A fitted model's guesses for possibly hypothetical materials:

According to ML-r2SCAN, amorphous Ga36As40Se24 (remark: a learned potential made the glass) has a static dielectric constant of 14.4.
According to ML-r2SCAN, amorphous SrMgTiON (38.9 at.% Sr, 6.6 at.% Mg, 5.1 at.% Ti, 37.1 at.% O and 12.4 at.% N) (remark: a learned potential made the glass) has a static dielectric constant of 15.1.
According to ML-r2SCAN, amorphous germanium zinc oxide (Ge0.65Zn0.35O1.65) (remark: a learned potential made the glass) has a static dielectric constant of 9.2.
According to ML-r2SCAN, amorphous TaLaBON (16.5 at.% Ta, 14.1 at.% La, 3.8 at.% B, 61.1 at.% O and 4.6 at.% N) (remark: a learned potential made the glass) has a static dielectric constant of 20.1.
According to ML-r2SCAN, amorphous Y-Se-Sb (40 at.% Se and 12 at.% Sb, balance Y) (remark: a learned potential made the glass) has a static dielectric constant of 19.7.
At the ML-r2SCAN level, amorphous Se-Sb-Ge-As (26 at.% Sb, 12 at.% Ge and 6 at.% As, balance Se) (remark: a learned potential made the glass) shows a static dielectric constant of 18.2.
According to ML-r2SCAN, amorphous lanthanum hafnium oxide (La0.65Hf0.35O1.675) (remark: a learned potential made the glass) has a static dielectric constant of 23.7.
According to ML-r2SCAN, amorphous boron niobium hafnium oxide (B0.5Nb0.36Hf0.14O1.93) (remark: a learned potential made the glass) has a static dielectric constant of 10.9.
At the ML-r2SCAN level, amorphous Cu36La35Ga29 oxide (remark: a learned potential made the glass) shows a static dielectric constant of 17.7.
At the ML-r2SCAN level, amorphous S-Sb-Se-Ge (27 at.% Sb, 19 at.% Se and 8 at.% Ge, balance S) (remark: a learned potential made the glass) shows a static dielectric constant of 15.8.
At the ML-r2SCAN level, amorphous Si53Ba31B10Ge6 oxide (remark: a learned potential made the glass) shows a static dielectric constant of 8.0.
According to ML-r2SCAN, amorphous tantalum silicon magnesium oxide (Ta0.51Si0.39Mg0.1O2.155) (remark: a learned potential made the glass) has a static dielectric constant of 10.2.
According to ML-r2SCAN, amorphous Hf-Nb-Bi-O (cation ratio Hf:Nb:Bi = 79:17:4) (remark: a learned potential made the glass) has a static dielectric constant of 20.4.
According to ML-r2SCAN, amorphous Nb-Si-Se-As (27 at.% Si, 26 at.% Se and 7 at.% As, balance Nb) (remark: a learned potential made the glass) has a static dielectric constant of 17.1.
At the ML-r2SCAN level, amorphous Sb58La30Ge12 oxide (remark: a learned potential made the glass) shows a static dielectric constant of 16.2.
According to ML-r2SCAN, amorphous SiZrON (34.2 at.% Si, 1.1 at.% Zr, 53.1 at.% O and 11.7 at.% N) (remark: a learned potential made the glass) has a static dielectric constant of 4.78.
According to ML-r2SCAN, amorphous Si47Ba42Y11 oxide (remark: a learned potential made the glass) has a static dielectric constant of 11.0.
According to ML-r2SCAN, amorphous ZrON (36.3 at.% Zr, 45.9 at.% O and 17.8 at.% N) (remark: a learned potential made the glass) has a static dielectric constant of 27.8.
At the ML-r2SCAN level, amorphous WBaON (26.2 at.% W, 6.1 at.% Ba, 33.9 at.% O and 33.9 at.% N) (remark: a learned potential made the glass) shows a static dielectric constant of 16.7.
According to ML-r2SCAN, amorphous La oxynitride with 48% N (remark: a learned potential made the glass) has a static dielectric constant of 28.2.
At the ML-r2SCAN level, amorphous SiSrLaON (18.8 at.% Si, 12.8 at.% Sr, 11.1 at.% La, 37.8 at.% O and 19.5 at.% N) (remark: a learned potential made the glass) shows a static dielectric constant of 14.8.
According to ML-r2SCAN, amorphous silicon aluminum boron lanthanum oxide (Si0.62Al0.24B0.08La0.06O1.81) (remark: a learned potential made the glass) has a static dielectric constant of 5.51.
At the ML-r2SCAN level, amorphous Hf-S-Sb (31 at.% S and 28 at.% Sb, balance Hf) (remark: a learned potential made the glass) shows a static dielectric constant of 21.7.
At the ML-r2SCAN level, amorphous barium hafnium oxide (Ba0.57Hf0.43O1.43) (remark: a learned potential made the glass) shows a static dielectric constant of 15.4.
At the ML-r2SCAN level, amorphous Si-Al-Ge-O (cation ratio Si:Al:Ge = 89:6:5) (remark: a learned potential made the glass) shows a static dielectric constant of 3.95.
According to ML-r2SCAN, amorphous HfLaON (25.7 at.% Hf, 14.4 at.% La, 33.5 at.% O and 26.3 at.% N) (remark: a learned potential made the glass) has a static dielectric constant of 24.7.
At the ML-r2SCAN level, amorphous tungsten silicon aluminum zinc oxide (W0.56Si0.29Al0.09Zn0.06O2.455) (remark: a learned potential made the glass) shows a static dielectric constant of 7.17.
According to ML-r2SCAN, amorphous silicon yttrium aluminum lanthanum oxide (Si0.43Y0.27Al0.18La0.12O1.715) (remark: a learned potential made the glass) has a static dielectric constant of 10.7.
According to ML-r2SCAN, amorphous W58N24Ca18 oxide (remark: a learned potential made the glass) has a static dielectric constant of 9.7.
At the ML-r2SCAN level, amorphous (Si0.72Ti0.28)O2 (remark: a learned potential made the glass) shows a static dielectric constant of 5.88.
At the ML-r2SCAN level, amorphous yttrium titanium silicon boron oxide (Y0.58Ti0.27Si0.12B0.03O1.695) (remark: a learned potential made the glass) shows a static dielectric constant of 18.2.
At the ML-r2SCAN level, amorphous germanium titanium zirconium tantalum oxide (Ge0.56Ti0.24Zr0.15Ta0.05O2.025) (remark: a learned potential made the glass) shows a static dielectric constant of 11.2.